Output of a DFT surrogate (not first-principles results):

compound; symmetry; method; result
Ti2Ni4GaAl; P-3m1; ML-r²SCAN; plasma frequency 4.0 eV
Al3Sb; Pm-3n; ML-r2SCAN, from the Fermi surface; mean plasma frequency 8.1 eV
Mg3BeSb; P4/n; ML-r²SCAN; plasma frequency 4.1 eV
SrPdN; P42/mmc; ML-r²SCAN; plasma frequency 4.3 eV
Hf2AuZn; P4/mmm; ML-r²SCAN; plasma frequency 4.9 eV
Ba2MnZnSn4Ru5Pt3; Pm; ML-r²SCAN; plasma frequency 2.5 eV
Ta4NbIr; P4/mmm; ML-r²SCAN; plasma frequency 5.5 eV
MgMnSi; Imm2; ML-r²SCAN; plasma frequency 2.2 eV